Estimated by a model fitted to DFT

crystal	functional	remark	W_sep [J m⁻²]
TiAl(101) with a tetragonal MoO₂(001) overlayer	ML-estimated r²SCAN+rVV10	-	3.22
Cu₃NbSe₄(110) with a ZrGe(110) overlayer	ML-estimated r²SCAN+rVV10	this method failed a lab check: work of separation	1.74
P63/mmc Ti(0001) on I4/mmm Ba2HfS4(001)	ML-estimated r²SCAN+rVV10	this method failed a lab check: work of separation	1.6
YB₄(100) with a Ta₂GaC(0001) overlayer	ML-estimated r²SCAN+rVV10	-	3.05
OsP₂(101) with a V₃B₄(001) overlayer	ML-estimated r²SCAN+rVV10	this method failed a lab check: work of separation	4.44
Ag(111)/Sc-terminated aluminium diboride-structured ScB₂(112̄1)	ML-estimated r²SCAN+rVV10	this method has passed no lab check, and failed one on pairs that react	1.75
Na₃As(101̄0) with an Ag(100) overlayer	ML-estimated r²SCAN+rVV10	this method failed a lab check: work of separation	0.76
BaAg₅(112̄1) with a MoN(112̄0) overlayer	ML-estimated r²SCAN+rVV10	-	2.15
InN(112̄0) with a Zr₃AlN(001) overlayer	ML-estimated r²SCAN+rVV10	this method failed a lab check: work of separation	3.22
P-31m Ta2N(11-2-1) on Im-3m Na(110)	ML-estimated r²SCAN+rVV10	-	1.24
F-43m YNiSb(110) on I4/mmm Ca4As2O(001)	ML-estimated r²SCAN+rVV10	-	1.01
Fm-3m NaBr(100) on R-3m CuFeO2(01-12)	ML-estimated r²SCAN+rVV10	-	0.4
RbYS₂(101̄4) with a K₃AuO(110) overlayer	ML-estimated r²SCAN+rVV10	-	0.33
Ti₂InN(101̄0) with a Pb(110) overlayer	ML-estimated r²SCAN+rVV10	-	1.24
Co₂B(110) with a Ho(0001) overlayer	ML-estimated r²SCAN+rVV10	-	4.29
Cmcm ScGe(001) on Pm-3m Ni3Si(100)	ML-estimated r²SCAN+rVV10	-	3.7
P-4m2 CdZnTe2(100) [zincblende (110)] on Fm-3m KI(110)	ML-estimated r²SCAN+rVV10	-	0.21
Hf(0001)/Zr-terminated 211 MAX-structured Zr₂SnC(0001)	ML-estimated r²SCAN+rVV10	this method has passed no lab check, and failed one on pairs that react	3.64
Imm2 Cu2SnTe3(010) on I4/mmm WSi2(101)	ML-estimated r²SCAN+rVV10	-	1.28
Tl(0001)/Sn-terminated 211 MAX-structured Zr₂SnC(0001)	ML-estimated r²SCAN+rVV10	this method has passed no lab check, and failed one on pairs that react	1.37
CoGa₃(001) with a ScSb(100) overlayer	ML-estimated r²SCAN+rVV10	-	1.92
BeSe(110) with a MnO₂(100) overlayer	ML-estimated r²SCAN+rVV10	-	0.96
Fm-3m RbH(110) on Fm-3m MgO(100)	ML-estimated r²SCAN+rVV10	-	0.42
Sr₃GaN₃(0001) with an Y₄C₅(010) overlayer	ML-estimated r²SCAN+rVV10	this method failed a lab check: work of separation	1.92